Surrogate-model predictions

[surrogate r2SCAN+rVV10] P-31m Ta2N(11-2-1) on Pnnm CuSe2(010): work of separation per unit area = 2.78 J/m^2
[surrogate r2SCAN+rVV10] tetragonal AgAlTe₂(110) with a cubic Nb(110) overlayer (remark: this method failed a lab check: work of separation): work of separation per unit area = 2.09 J/m^2
[surrogate r2SCAN+rVV10] InSe(0001) (P6₃/mmc) with a cubic Ac(111) overlayer (remark: this method failed a lab check: work of separation): work of separation per unit area = 1.71 J/m^2
[surrogate r2SCAN+rVV10] hexagonal WS₂(0001) with a cubic Pt(110) overlayer (remark: this method failed a lab check: work of separation): work of separation per unit area = 1.61 J/m^2
[surrogate r2SCAN+rVV10] Sr(111) on top of LaAlO₃(10−10) (remark: this method failed a lab check: a work of adhesion's change between two substrates): interface separation energy = 0.94 J/m^2
[surrogate r2SCAN+rVV10] Pnma Sr2Sn(001) on I-42d MgSiAs2(110): work of separation per unit area = 1.11 J/m^2
[surrogate r2SCAN+rVV10] orthorhombic Pb₂OClF(010) with a rhombohedral CuAlO₂(01-12) overlayer: work of separation per unit area = 0.65 J/m^2
[surrogate r2SCAN+rVV10] cubic TbHg(110) with a cubic Cu(100) overlayer: work of separation per unit area = 2.67 J/m^2